Estimates for ideal, clean interfaces

a platinum manganese (101) [P4/mmm]/zinc fluoride (101) [P4₂/mnm] stack was studied in ML-estimated r²SCAN+rVV10 (remark: this method failed a lab check: work of separation), where its work of separation (WoS) equals 1.27 J m⁻².

a Co₂FeAl (111) [Fm3̄m]/KTbS₂ (0001) [R3̄m] stack was studied in ML-estimated r²SCAN+rVV10 (remark: this method failed a lab check: work of separation), where its work of separation (WoS) equals 0.45 J m⁻².

a strontium uranate (011̄2) [R3̄m]/barium zincate (101̄0) [P3₁21] stack was studied in ML-estimated r²SCAN+rVV10, where its work of separation (WoS) equals 1.12 J m⁻².

Within ML-estimated r²SCAN+rVV10, P63/mmc Mo2GaC(0001) on P63/mmc Ti3AlC2(0001) is found to have a work of separation (WoS) of 5.67 J m⁻².

I4/mcm Mo5Si3(101) on R-3m LiPb(11-20) was studied in ML-estimated r²SCAN+rVV10, where its work of separation (WoS) equals 1.88 J m⁻².

Fm-3m Pt(111) on Pm-3m YAg(111) was studied in ML-estimated r²SCAN+rVV10, where its work of separation (WoS) equals 4.76 J m⁻².

a vanadium (111) [Im3̄m]/CaIn₂P₂ (0001) [P6₃/mmc] stack was studied in ML-estimated r²SCAN+rVV10 (remark: this method failed a lab check: work of separation), where its work of separation (WoS) equals 3.46 J m⁻².

an YbHg (110) [Pm3̄m]/zinc tungstate (010) [P2/c] stack was studied in ML-estimated r²SCAN+rVV10 (remark: this method failed a lab check: work of separation), where its work of separation (WoS) equals 1.72 J m⁻².

Within ML-estimated r²SCAN+rVV10, R-3m RbYS2(11-20) on P63mc CdS(10-10) is found to have a work of separation (WoS) of 0.68 J m⁻².

a zinc germanium phosphide (110) [I4̄2d]/RbErO₂ (101̄4) [R3̄m] stack was studied in ML-estimated r²SCAN+rVV10, where its work of separation (WoS) equals 0.72 J m⁻².

Within ML-estimated r²SCAN+rVV10, an AuSn₄ (001) [Ccce]/osmium (0001) [P6₃/mmc] stack is found to have a work of separation (WoS) of 2.7 J m⁻².

Within ML-estimated r²SCAN+rVV10, a PrMg₂ (110) [Fd3̄m]/cobalt disilicide (110) [Fm3̄m] stack is found to have a work of separation (WoS) of 2.95 J m⁻².

a copper diselenide (010) [Pnnm]/dinickel silicide (100) [Pnma] stack was studied in ML-estimated r²SCAN+rVV10, where its work of separation (WoS) equals 2.11 J m⁻².

a tantalum diboride (0001) [P6/mmm]/zinc diarsenide (010) [P2₁/c] stack was studied in ML-estimated r²SCAN+rVV10 (remark: this method failed a lab check: work of separation), where its work of separation (WoS) equals 2.76 J m⁻².

Pbam Ru5Si3(010) on Pm-3m Ti3AlN(100) was studied in ML-estimated r²SCAN+rVV10, where its work of separation (WoS) equals 3.83 J m⁻².

a TaNi₃ (010) [Pmmn]/molybdenum phosphide (101̄1) [P6̄m2] stack was studied in ML-estimated r²SCAN+rVV10, where its work of separation (WoS) equals 4.6 J m⁻².

a PdCoO₂ (011̄2) [R3̄m]/ScAlN₂ (010) [Pmc2₁] [wurtzite (10-10)] stack was studied in ML-estimated r²SCAN+rVV10 (remark: this method failed a lab check: work of separation), where its work of separation (WoS) equals 1.68 J m⁻².

a SrGa₄ (112) [I4/mmm]/tin telluride (100) [Fm3̄m] stack was studied in ML-estimated r²SCAN+rVV10 (remark: this method failed a lab check: work of separation), where its work of separation (WoS) equals 0.84 J m⁻².

Within ML-estimated r²SCAN+rVV10, P3121 IrGe4(0001) on P6/mmm NbB2(0001) is found to have a work of separation (WoS) of 4.2 J m⁻².

Within ML-estimated r²SCAN+rVV10, a zirconium nitride (100) [Fm3̄m]/titanium cobalt antimonide (110) [F4̄3m] stack (remark: this method failed a lab check: work of separation) is found to have a work of separation (WoS) of 1.94 J m⁻².

Within ML-estimated r²SCAN+rVV10, I4/m Nb5Se4(110) on P-3m1 BaMg2P2(10-11) (remark: this method failed a lab check: work of separation) is found to have a work of separation (WoS) of 0.81 J m⁻².

Within ML-estimated r²SCAN+rVV10, a copper (100) [Fm3̄m]/CdZnTe₂ (001) [P4̄m2] [zincblende (100)] stack (remark: this method failed a lab check: work of separation) is found to have a work of separation (WoS) of 1.19 J m⁻².

Within ML-estimated r²SCAN+rVV10, I4/mmm In(110) on P63/mmc Cr2AlC(0001) is found to have a work of separation (WoS) of 3.06 J m⁻².

a Ge₂As₂Te₅ (0001) [P3̄m1]/indium nitride (0001)A [P6₃mc] stack was studied in ML-estimated r²SCAN+rVV10, where its work of separation (WoS) equals 1.08 J m⁻².

Pn-3m Cu2O(110) on Im-3 IrAs3(110) was studied in ML-estimated r²SCAN+rVV10, where its work of separation (WoS) equals 1.72 J m⁻².

a hafnium oxide (100) [P4₂/nmc]/tin selenide (010) [Cmcm] stack was studied in ML-estimated r²SCAN+rVV10, where its work of separation (WoS) equals 0.67 J m⁻².

Within ML-estimated r²SCAN+rVV10, a molybdenum monocarbide (101̄0) [P6̄m2]/LuNiSb (100) [F4̄3m] stack (remark: this method failed a lab check: work of separation) is found to have a work of separation (WoS) of 3.46 J m⁻².

Within ML-estimated r²SCAN+rVV10, an ErMg (100) [Pm3̄m]/xenon (111) [Fm3̄m] stack (remark: this method failed a lab check: work of separation) is found to have a work of separation (WoS) of 0.54 J m⁻².

Within ML-estimated r²SCAN+rVV10, a strontium oxide (100) [Fm3̄m]/silver aluminum telluride (103) [I4̄2d] stack is found to have a work of separation (WoS) of 0.5 J m⁻².

a barium telluride (100) [Fm3̄m]/sodium tetrafluoroaluminate (010) [Cmcm] stack was studied in ML-estimated r²SCAN+rVV10, where its work of separation (WoS) equals 0.29 J m⁻².

Within ML-estimated r²SCAN+rVV10, P21/c MoO2(010) on R-3c GaF3(0001) (remark: this method failed a lab check: work of separation) is found to have a work of separation (WoS) of 1.58 J m⁻².

Cmc21 Ge2ON2(110) on R3m MoS2(0001) was studied in ML-estimated r²SCAN+rVV10, where its work of separation (WoS) equals 0.35 J m⁻².